platinum in C2/m, dilute limit of Cu doping / ML-r2SCAN+rVV10 / enthalpy of solution from the pure element: -0.31 eV
Pt2LiSbTe4 in P2/m / ML-HSE06 / estimated band gap: 0.00 eV
Zn2GeAs5 in I-42m, (102) surface / ML-r2SCAN / E_vac − EF: 4.96 eV
dimolybdenum carbide in Pbcn / ML-r2SCAN+rVV10 / ΔHf: -0.14 eV atom⁻¹
AuGa on O-terminated diamond(111) / ML-r2SCAN with HSE06 band edges (remark: this method failed a lab check) / ΦBn: 4.18 eV
barium nickel fluoride in Cmc21 / ML-r2SCAN, quasi-harmonic to first order / direction-averaged linear expansion coefficient αL(300 K) computed with the r2SCAN functional: 18.5 10⁻⁶/K
CeNiAg6 in P4/mmm, (001) surface plane / ML-r2SCAN / E_vac − EF: 3.97 eV
P4/mmm PdHg(101) on P63mc AlN(11-20) / ML-r2SCAN+rVV10 with HSE06 band edges (remark: this method failed a lab check) / ΦBn: 3.18 eV